Learned estimates of DFT results (not first-principles results).

| crystal | space group | method | result |
|---|---|---|---|
| Nb6CoAu | Pm-3 | ML-DFT-r2SCAN | volume-normalised absorption cross-section of a small spherical particle in water over 400–700 nm 10 μm²/μm³ |
| CoNiCuSe4 | Imma | ML-DFT-r2SCAN | current spin polarization 46 % |
| Y6InSb2Te3 | C2/m | ML-r2SCAN+rVV10 | product of resistivity and electron mean free path along the least favourable axis 43 ×10⁻¹⁶ Ω m² |
| Mg3Mn4Cr | P4/mmm | ML-DFT-r2SCAN | stiffness coefficient c44 66 GPa |